A fitted model's guesses:

[ML-r²SCAN] orthorhombic Zr3Ru2PdZn2Al [Amm2]: θD = 303 K
[ML-r²SCAN] orthorhombic AgInSn [Ima2]: θD = 158 K
[ML-r²SCAN] orthorhombic Y4PtSe3 [Cmmm]: θD = 280 K
[ML-r²SCAN] Sc2Mg3 [R-3m]: θD = 387 K
[ML-r²SCAN] SnTi3InSe8 [R3m]: θD = 226 K
[ML-r²SCAN] orthorhombic Mo5O6Al [Immm]: θD = 485 K
[ML-r²SCAN] orthorhombic CrPdS4 [Imma]: θD = 303 K
[ML-r²SCAN] monoclinic Y6Sn2MnS3 [C2/m]: θD = 325 K
[ML-r²SCAN] tetragonal MgSc4Nb3N7 [P4/mmm]: θD = 791 K
[ML-r²SCAN] trigonal LaZnCuP2 [P3m1]: θD = 330 K
[ML-r²SCAN] orthorhombic ordered SmSn0.5Ge0.5Rh [Pnma]: θD = 253 K
[ML-r²SCAN] CaCo3Rh3As4 [P-6m2]: θD = 408 K
[ML-r²SCAN] monoclinic CuTlF5 [C2/c]: θD = 271 K
[ML-r²SCAN] Sc6Cu3NiMo4 [Pm]: θD = 344 K
[ML-r²SCAN] monoclinic In3CuZn2 [C2/m]: θD = 214 K
[ML-r²SCAN] orthorhombic BaSc14Ni7B4Ir27 [Pmma]: θD = 357 K
[ML-r2SCAN+rVV10] monoclinic ordered Rb0.25Na0.25Li1.5Si2O5 [P2/m]: θD = 527 K
[ML-r²SCAN] trigonal Sc2Ru3Pb [P-3m1]: θD = 358 K
[ML-r2SCAN+rVV10] RbAuZr [P-3m1]: θD = 131 K
[ML-r2SCAN+rVV10] orthorhombic RbAs [P2_12_12_1]: θD = 146 K
[ML-r²SCAN] rhombohedral Ca2La3Sb3O14 [R-3m]: θD = 528 K
[ML-r²SCAN] tetragonal Sc4AlSnN2 [P4mm]: θD = 525 K
[ML-r2SCAN+U] Ra2MgPuO6 [Fm-3m]: θD = 350 K
[ML-r2SCAN+rVV10] tetragonal YSbTe [P4/nmm]: θD = 260 K
[ML-r2SCAN+rVV10] tetragonal Y8InSnSb8 [I-4]: θD = 248 K
[ML-r²SCAN] monoclinic HfBaMnSi2 [C2/m]: θD = 307 K
[ML-r²SCAN] tetragonal Pt7GaGe2 [I4/mmm]: θD = 249 K
[ML-r2SCAN+rVV10] Au4ZrTe4 [I-42m]: θD = 164 K
[ML-r2SCAN+U] MnCoP2O7 [C2]: θD = 557 K
[ML-r²SCAN] monoclinic Cu2NiSn2 [C2/m]: θD = 296 K
[ML-r2SCAN+rVV10] tetragonal DyCsTe2 [P-42_1m]: θD = 163 K
[ML-r²SCAN] hexagonal CaY2Mn6 [P6/mmm]: θD = 328 K